Predictions of a model fitted to DFT (not calculations).

* interface of Ca0.5Sr0.5SnO3 with BaGe0.5Sn0.5O3 grown on PbZr0.75Sn0.25O3(001): an ML model of a dielectric-dependent hybrid + SOC (remark: this method failed a lab check) electron barrier from the first layer into the second -2.00 eV